Estimates, from a fitted model

Columns: ML-estimated characteristic Debye temperature [kelvin]; ML-estimated thermal conductivity [W/(m K)]
K1 O4 S1 V1: 343 2.05
Mg4Cd3Cu6Si6: 378 38.9
Mg3Er1.4925Si0.1492Ge0.3483Te0.01: 297 6.0
C2 Gd1 Rh1: 366 12.1
Si3 V4: 645 7.6
B8 Cr3 Nb7: 719 27.5
Ag3 Au1 Ta2 Zn4: 251 21.2
La3Al2Cu2N3: 349 12.8
Au1 Sb1 Y1: 234 1.95
tetragonal Fe5 P1 Pd1 [#123]: 344 11.0
Ce1 Re1 Si3: 330 4.78
Ta0.92Nb0.08Fe1.23Te3: 183 1.69
Zr0.2Ti0.8As1.4Se0.5: 391 2.49
Pt0.18Zr0.82: 243 4.67
Sr0.01Ca0.99C6: 590 45.3
Tl0.1Pd0.9Se2: 201 2.63
Sr3SbAs: 229 1.24
Gd1 In3 La1 Rh1: 208 14.6
Cu1 Sb3: 219 3.56
Cr2Zr0.95Ti0.05O8: 363 3.51
S2 Si1 V1: 468 4.78
MnSi2Ru2Pt3: 307 13.1
Ge0.06Nb0.94: 285 16.4
Ti2BS [P63/mmc]: 650 30.4